# ML estimates for possibly hypothetical materials (not first-principles results)

formula; space group; functional; A^U
Pd₂Pt₄Ga₃Sn; #115; ML-DFT (r2SCAN); 0.51
Ga₈C₃O₄I; #166; ML-DFT (r2SCAN); 1.32